Estimates, from a fitted model

For each compound: ML-estimated band gap E_g [eV]; ML-estimated Debye temperature θ_D [kelvins]
Eu0.96Sn0.04Se | 2.04 220
Tb0.2Lu0.8VO4 | 3.64 410
La8Bi2O15 | 3.28 330
HfS1.5Se0.5 | 1.69 220
RbZn2B3O7 | 4.70 370
Ag3As0.4Nb0.6O4 | 1.83 240
InCu0.46Ag0.54Te2 | 0.91 170
SrB3As3P | 1.24 410
DyTeCl | 1.96 190
C2/c Nd3Si1.95S8BrN0.05 | 2.90 280
K2AgBiBr1.3I4.7 | 1.99 120
KNb0.66Ta0.34O3 | 3.18 490
MoSe1.9Te0.1 | 1.45 250
Tl3.8Ge0.2PbTe3 | 0.32 120
SbSe3Tl3 | 1.26 110
NaZnBiS3 | 1.69 220